| compound | symmetry | functional | estimated direct band gap deformation potential ∂Eg,dir/∂ln V [eV] |
|---|---|---|---|
| LuInAg8F14 | C2 | ML-r²SCAN | 1.22 |
| Mn3O4F2 | Pmn21 | ML-r2SCAN+U | 0.89 |
| B21H44LiN3Si2 | P1 | ML-r2SCAN+rVV10 | 0.14 |
| SrGeTe2 | Pmc21 | ML-r2SCAN+rVV10 | 0.55 |